None of the values below was calculated or measured; each is a machine-learned estimate of what the named method would yield. Some random noise has been added.

In estimated r2SCAN, the segregation energy per atom (most stable interface position minus a position inside the semiconductor) associated with an extra vanadium atom between lattice sites in the interfacial region of CaSi/Ge(110) (remark: an idealized interface) is -0.9 eV.
Based on estimated r2SCAN, the best-site segregation energy (interface minus semiconductor interior) for the Ta2Ni (relaxed from COD 1524530)/Si(111) interface with a single Zn atom replacing Si (remark: an idealized interface) is estimated at -1.8 eV.
The estimated r2SCAN functional places the interfacial dopant segregation energy for the Al-on-Ge substitution at the Ge(111) face beneath a layer of Zr (hcp) (remark: an idealized interface) at -0.8 eV.
The estimated r2SCAN dopant segregation energy for an extra F atom between lattice sites at the junction of Mo8P5 and Ge(001) (remark: an idealized interface) is about -0.9 eV.
Note on YGe on Si(110) with an extra H atom between lattice sites at the interface (remark: an idealized interface): segregation energy per dopant atom with estimated r2SCAN is -1.9 eV.
